ML estimates (not calculations)

an ML model of the study of a defect (r2SCAN, against HSE06's band edges) run on LuTaO4 (P2/c, No. 13), Ti_Ta defect (remark: further charges may be stable) finished: defect's formation energy in mid-gap, under the growth that favours it = -0.2 eV
ML-r2SCAN+rVV10 run on non-crystalline La0.38Hf0.34Ta0.28O0.837N0.742 (remark: a learned potential made the glass) finished: formation energy = -2.6 eV/atom
ML-HSE06 run on Na2InNpCl6 (R3) finished: estimated band gap = 3.8 eV
ML-HSE06 with spin–orbit coupling run on Al0.9375Ga0.0625As0.375Sb0.625/In0.375Al0.625As0.5625Sb0.4375 heterojunction, strained to In0.125Al0.875Sb (001) (remark: this method failed a lab check) finished: hole barrier from the first layer into the second = 0.0 eV